## Mg₃Mo₂Al₁₈ (Fd3̄m)
ML-r²SCAN results
average linear thermal expansivity at T = 300 K: 12.9 ×10⁻⁶ K⁻¹

## PbDy4S3 (F222)
ML-r2SCAN+rVV10, quasi-harmonic to first order results
r²SCAN orientation-averaged coefficient of linear thermal expansion at 300 K: 11.1 ×10⁻⁶ K⁻¹

## Hf2Ge3Si (C2221)
ML-r²SCAN results
average linear thermal expansivity at T = 300 K: 10.7 ×10⁻⁶ K⁻¹

## HfNb₂B₆ (P6/mmm)
ML-r²SCAN results
average linear thermal expansivity at T = 300 K: 6.0 ×10⁻⁶ K⁻¹

## Cd₂Ni₃O₈ (C2/m)
ML-r2SCAN+U results
average linear thermal expansivity at T = 300 K: 6.2 ×10⁻⁶ K⁻¹

## PuBaN₃ (Imma)
ML-r2SCAN, quasi-harmonic to first order results
r²SCAN orientation-averaged coefficient of linear thermal expansion at 300 K: 10.4 ×10⁻⁶ K⁻¹

## Pt2ZrO6 (Pmma)
ML-r2SCAN, quasi-harmonic to first order results
r²SCAN orientation-averaged coefficient of linear thermal expansion at 300 K: 3.5 ×10⁻⁶ K⁻¹

## AlNbO3 (P-6m2)
ML-r2SCAN, quasi-harmonic to first order results
r²SCAN orientation-averaged coefficient of linear thermal expansion at 300 K: 4.9 ×10⁻⁶ K⁻¹

## LaTiAl4 (F-43m)
ML-r2SCAN, quasi-harmonic to first order results
r²SCAN orientation-averaged coefficient of linear thermal expansion at 300 K: 12.0 ×10⁻⁶ K⁻¹

## ordered Mg₀.₈Zn₀.₂S (P3m1)
ML-r2SCAN, quasi-harmonic to first order results
r²SCAN orientation-averaged coefficient of linear thermal expansion at 300 K: 5.6 ×10⁻⁶ K⁻¹

## Zn9Ru7 (P2)
ML-r2SCAN, quasi-harmonic to first order results
r²SCAN orientation-averaged coefficient of linear thermal expansion at 300 K: 11.3 ×10⁻⁶ K⁻¹

## ordered Zr₀.₁₂₅Ti₀.₈₇₅Be (Fm3̄m)
ML-r²SCAN results
average linear thermal expansivity at T = 300 K: 7.8 ×10⁻⁶ K⁻¹